Estimates from a network trained on simulations for real and hypothetical materials.

We ran ML-r2SCAN meta-GGA on monoclinic Hf2Ir2SnSi in Pm and found that its hole eff. mass is 0.8 m₀. We ran ML-r²SCAN+U on triclinic BaMn2(Cl2O7)2 in P-1 and found that its hole eff. mass is 12 m₀. We ran ML-r2SCAN meta-GGA on triclinic Ba12Nb7CrO31 in P-1 and found that its hole eff. mass is 19 m₀. When orthorhombic Mg3La2TeO9 in Immm is calculated with ML-r2SCAN meta-GGA, the hole eff. mass is 2.1 m₀. We ran ML-r²SCAN+rVV10 on tetragonal AgAl5S8 in P-42m and found that its hole eff. mass is 1.8 m₀. We ran ML-r²SCAN+U on Lu2NiO4 in P21 and found that its hole eff. mass is 3 m₀. We ran ML-r²SCAN+rVV10 on rhombohedral Ra8SrSb6 in R-3 and found that its hole eff. mass is 0.7 m₀. When Cd2BeTe3 in P31 is calculated with ML-r²SCAN+rVV10, the hole eff. mass is 0.6 m₀.